monoclinic Gd₂Cr₃O₁₂ (C2, monoclinic) was studied in ML-r2SCAN, where its r2SCAN-calculated ε_inf equals 3.84. orthorhombic La₈O₈Te₃S (Cmcm, orthorhombic) was studied in ML-r2SCAN, where its optical permittivity ε_opt equals 5.87. orthorhombic MgSeO₃·H₂O (P2₁2₁2₁, orthorhombic) was studied in ML-HSE06, where its optical permittivity ε_opt equals 2.72. Within ML-HSE06, triclinic NbSbF₁₀ (P1̄, triclinic) is found to have an optical permittivity ε_opt of 2.10. Within ML-r2SCAN+U and HSE06, monoclinic nickel(II) diselenite (C2/c, monoclinic) is found to have an optical permittivity ε_opt of 3.70. Within ML-r2SCAN+U and HSE06, tetragonal Mg₆ZnFeO₈ (P4/mmm, tetragonal) is found to have an optical permittivity ε_opt of 3.34. La5Ge2C3N10Cl5 (Cc) was studied in ML-HSE06, where its optical permittivity ε_opt equals 4.26. Within ML-HSE06, triclinic C₁₂H₁₂Cl₂HgN₂O₂ (P1̄, triclinic) is found to have an optical permittivity ε_opt of 3.11.